Surrogate-model predictions for possibly hypothetical materials.

We ran ML-DFT (r2SCAN) on monoclinic BaMgCdReTe5 (C2/c) (at 300 kelvin) and found that its lattice thermal conductivity without isotope scattering is 0.55 W m⁻¹ K⁻¹.
When triclinic Zr3SnO8 (P1) (temperature: 300) is calculated with ML-DFT (r2SCAN), the κL (avg., isotopically pure, 300 K, r2SCAN-BTE) is 6.7 W m⁻¹ K⁻¹.
We ran ML-DFT (r2SCAN) on monoclinic CdCo2S3 (Cc) (temperature: 300) and found that its κL (avg., isotopically pure, 300 K, r2SCAN-BTE) is 10.4 W m⁻¹ K⁻¹.
When triclinic NiSiS3 (P-1) (at 300 kelvin) is calculated with ML-r²SCAN+rVV10, the lattice thermal conductivity without isotope scattering is 9.8 W m⁻¹ K⁻¹.
We ran ML-DFT (r2SCAN) on triclinic Y12CdNi2S21 (P-1) (at 300 kelvin) and found that its lattice thermal conductivity without isotope scattering is 1.63 W m⁻¹ K⁻¹.
When monoclinic Ba3Ga2As4 (C2/c) is calculated with ML-r²SCAN+rVV10, the κL (avg., isotopically pure, 300 K, r2SCAN-BTE) is 1.24 W m⁻¹ K⁻¹.
When cubic Mg6TaO8 (Fm-3m) (at 300 kelvin) is calculated with ML-DFT (r2SCAN), the lattice thermal conductivity without isotope scattering is 6.8 W m⁻¹ K⁻¹.
We ran ML-DFT (r2SCAN) on tetragonal NaHgCdGaTe4 (I-4) (temperature: 300) and found that its κL (avg., isotopically pure, 300 K, r2SCAN-BTE) is 0.62 W m⁻¹ K⁻¹.
When rhombohedral Si3Te2O12 (R-3) (at 300 kelvin) is calculated with ML-r²SCAN+rVV10, the lattice thermal conductivity without isotope scattering is 7.9 W m⁻¹ K⁻¹.
We ran ML-DFT (r2SCAN) on monoclinic KScBe2Zn2O6 (P2) (temperature: 300) and found that its κL (avg., isotopically pure, 300 K, r2SCAN-BTE) is 6.3 W m⁻¹ K⁻¹.
When orthorhombic Ba4Mn9Co3S16 (Imm2) (at 300 kelvin) is calculated with ML-DFT (r2SCAN), the lattice thermal conductivity without isotope scattering is 1.17 W m⁻¹ K⁻¹.
We ran ML-DFT (r2SCAN) on Cs5SiBiAs2 (Pnma) (temperature: 300) and found that its κL (avg., isotopically pure, 300 K, r2SCAN-BTE) is 0.240 W m⁻¹ K⁻¹.
We ran ML-DFT (r2SCAN) on rhombohedral CdInSbTe (R3m) and found that its κL (avg., isotopically pure, 300 K, r2SCAN-BTE) is 6.0 W m⁻¹ K⁻¹.
When TlCu3O2 (P1) (at 300 K) is calculated with ML-r²SCAN+U+rVV10, the lattice thermal conductivity without isotope scattering is 0.85 W m⁻¹ K⁻¹.
When Zn3Cd2Ga10Ge5As20 (P63mc) is calculated with ML-DFT (r2SCAN), the κL (avg., isotopically pure, 300 K, r2SCAN-BTE) is 11.2 W m⁻¹ K⁻¹.
When monoclinic Ra3Sc3P5 (C2/c) is calculated with ML-DFT (r2SCAN), the κL (avg., isotopically pure, 300 K, r2SCAN-BTE) is 1.41 W m⁻¹ K⁻¹.
We ran ML-DFT (r2SCAN) on Li4Al3Ge3S12Br (P-43n) (at 300 K) and found that its lattice thermal conductivity without isotope scattering is 4.1 W m⁻¹ K⁻¹.
We ran ML-r²SCAN+rVV10 on cubic Sr2AuAs (Fm-3m) (at 300 kelvin) and found that its lattice thermal conductivity without isotope scattering is 1.24 W m⁻¹ K⁻¹.
We ran ML-DFT (r2SCAN) on MgCdSi2As4 (I-4) (temperature: 300) and found that its κL (avg., isotopically pure, 300 K, r2SCAN-BTE) is 10.4 W m⁻¹ K⁻¹.
We ran ML-r²SCAN+U on LuMn4B4O13 (C2) (at 300 K) and found that its lattice thermal conductivity without isotope scattering is 4.3 W m⁻¹ K⁻¹.
When Ca2LaTaO6 (P21) (temperature: 300) is calculated with ML-DFT (r2SCAN), the κL (avg., isotopically pure, 300 K, r2SCAN-BTE) is 1.78 W m⁻¹ K⁻¹.
We ran ML-DFT (r2SCAN) on tetragonal BeAl2GeO6 (P42/nmc) (temperature: 300) and found that its κL (avg., isotopically pure, 300 K, r2SCAN-BTE) is 31.9 W m⁻¹ K⁻¹.
When NaYO2 (P21/c) is calculated with ML-DFT (r2SCAN), the κL (avg., isotopically pure, 300 K, r2SCAN-BTE) is 5.9 W m⁻¹ K⁻¹.
We ran ML-DFT (r2SCAN) on Sr3B2S6 (C2/c) (at 300 K) and found that its lattice thermal conductivity without isotope scattering is 1.64 W m⁻¹ K⁻¹.
We ran ML-DFT (r2SCAN) on orthorhombic ScIn5Al6O18 (Pmc21) (at 300 kelvin) and found that its lattice thermal conductivity without isotope scattering is 5.9 W m⁻¹ K⁻¹.
When monoclinic Ag2Ga2GeS6 (Cc) is calculated with ML-r²SCAN+rVV10, the κL (avg., isotopically pure, 300 K, r2SCAN-BTE) is 0.80 W m⁻¹ K⁻¹.
When monoclinic Nd2Ta2O7F2 (C2/m) is calculated with ML-DFT (r2SCAN), the κL (avg., isotopically pure, 300 K, r2SCAN-BTE) is 5.8 W m⁻¹ K⁻¹.
When rhombohedral Cs3(B12H12)Cl (R-3m) (at 300 kelvin) is calculated with ML-DFT (r2SCAN), the lattice thermal conductivity without isotope scattering is 0.86 W m⁻¹ K⁻¹.
We ran ML-DFT (r2SCAN) on Na5LaCe3RhS10 (C2) (at 300 K) and found that its lattice thermal conductivity without isotope scattering is 1.20 W m⁻¹ K⁻¹.
We ran ML-r²SCAN+rVV10 on triclinic Fr2Cs2KNaY2I12 (P-1) and found that its κL (avg., isotopically pure, 300 K, r2SCAN-BTE) is 0.240 W m⁻¹ K⁻¹.
When orthorhombic MgGeAsN (I212121) is calculated with ML-r²SCAN+rVV10, the κL (avg., isotopically pure, 300 K, r2SCAN-BTE) is 22.0 W m⁻¹ K⁻¹.
When MgZn2MoN4 (I-42m) (at 300 K) is calculated with ML-DFT (r2SCAN), the lattice thermal conductivity without isotope scattering is 37 W m⁻¹ K⁻¹.